Estimated by a model fitted to DFT

crystal	functional	remark	result
VTc(110) (Pm-3m)/BaTiF$_{6}$(11-20) (R-3m)	ML-estimated r2SCAN+rVV10	this method failed a lab check: work of separation	work of separation per unit area 0.66 J m⁻²
Fd-3m LaMg2(110) on P6222 CrSi2(10-10)	ML-estimated r2SCAN+rVV10	this method failed a lab check: work of separation	work of separation per unit area 3.1 J m⁻²
KN$_{3}$(112) (I4/mcm)/MgMoO$_{4}$(110) (C2/m)	ML-estimated r2SCAN+rVV10	-	work of separation per unit area 0.47 J m⁻²
Ag$_{2}$O(110) (Pn-3m)/HgF$_{2}$(110) (Fm-3m)	ML-estimated r2SCAN+rVV10	-	work of separation per unit area 1.1 J m⁻²
Cr$_{2}$AlC(10-10) (P6$_{3}$/mmc)/FeAl$_{6}$(100) (Cmcm)	ML-estimated r2SCAN+rVV10	-	work of separation per unit area 2.14 J m⁻²
TaSb$_{2}$(10-1) (C2/m)/ZnSiO$_{3}$(100) (C2/c)	ML-estimated r2SCAN+rVV10	this method failed a lab check: work of separation	work of separation per unit area 0.53 J m⁻²
Ag(110) (Fm-3m)/Ti$_{2}$GaN(10-11) (P6$_{3}$/mmc)	ML-estimated r2SCAN+rVV10	-	work of separation per unit area 1.93 J m⁻²
Li$_{3}$PO$_{4}$(100) (Pnma)/NaRhO$_{2}$(10-14) (R-3m)	ML-estimated r2SCAN+rVV10	-	work of separation per unit area 0.88 J m⁻²
P4/nmm Ba2OTe(001) on Fm-3m LuN(100)	ML-estimated r2SCAN+rVV10	-	work of separation per unit area 0.42 J m⁻²
Zn(0001) (P6$_{3}$/mmc)/SiO$_{2}$(100) (P4$_{1}$2$_{1}$2)	ML-estimated r2SCAN+rVV10	this method failed a lab check: work of separation	work of separation per unit area 1.42 J m⁻²
NiO(100) (Fm-3m)/RuP$_{2}$(101) (Pnnm)	ML-estimated r2SCAN+rVV10	-	work of separation per unit area 1.3 J m⁻²
NbTe$_{2}$(20-1) (C2/m)/AuSn(0001) (P6$_{3}$/mmc)	ML-estimated r2SCAN+rVV10	-	work of separation per unit area 0.89 J m⁻²
TaAs(001) (I4$_{1}$md)/GaSb(100) (F-43m)	ML-estimated r2SCAN+rVV10	this method failed a lab check: work of separation	work of separation per unit area 3.04 J m⁻²
Sr$_{3}$SnO(110) (Pm-3m)/CoSi(100) (P2$_{1}$3)	ML-estimated r2SCAN+rVV10	-	work of separation per unit area 1.48 J m⁻²
Ti$_{2}$AlC(0001) (P6$_{3}$/mmc)/Ar(111) (Fm-3m)	ML-estimated r2SCAN+rVV10	this method failed a lab check: work of separation	work of separation per unit area 0.17 J m⁻²
CuZn(110)/Ta-ended Ta$_{2}$N(10−11) interface	ML-estimated r2SCAN+rVV10	this method has passed no lab check, and failed one on pairs that react	interface separation energy 3.83 J m⁻²